| Compound | Symmetry | System | Theory | Remark | (0/-) CTL above the VBM [eV] |
|---|---|---|---|---|---|
| YFeO₂ | R3̄m, no. 166 | C atom occupying an O lattice site (C(O)) | ML-r2SCAN with HSE06 band edges | further charges may be stable | 1.09 |
| Si₃CN₅ | P31c, no. 159 | native N interstitial (Nᵢ) | ML-r2SCAN with HSE06 band edges | further charges may be stable | 1.87 |
| barium tungsten oxide-II | - | interstitial H (Hᵢ) | ML-DD-RSH-CAM | further charges may be stable | 5.69 |
| strontium bromide fluoride | P4/nmm, no. 129 | Li atom occupying a Sr lattice site (Li(Sr)) | ML-DD-RSH-CAM | further charges may be stable | 2.00 |
| BGO (BGO) | - | Pb atom occupying a Bi lattice site (Pb(Bi)) | ML-HSE06 | further charges may be stable | 1.14 |
| As2S3 | P21/c | O on As's site | ML-r2SCAN+rVV10 with HSE06 band edges | further charges may be stable | 1.26 |
| Zn2CdCu6Si3S12 | P3 | Cu vacancy | ML-r2SCAN with HSE06 band edges | further charges may be stable | 0.14 |
| Y6WO12 | R-3 | Nb on W's site | ML-r2SCAN with HSE06 band edges | further charges may be stable | 0.94 |